{"formula": "SnOHBr", "sg": "P3", "case": "(10-10) face, from the bulk band edges", "xc": "ML-HSE06", "ionization potential (IP) [eV]": 6.12}
{"formula": "YInS3", "sg": "Pnma", "case": "(101) face, from the bulk band edges", "xc": "ML-r²SCAN+rVV10", "ionization potential (IP) [eV]": 6.32}
{"formula": "B2BeS4", "sg": "Pnma", "case": "(100) face, from the bulk band edges", "xc": "ML-HSE06", "ionization potential (IP) [eV]": 7.03}
{"formula": "Mn3K2S4", "sg": "P2/c", "case": "(100) face, from the bulk band edges", "xc": "ML-r²SCAN+rVV10", "ionization potential (IP) [eV]": 3.61}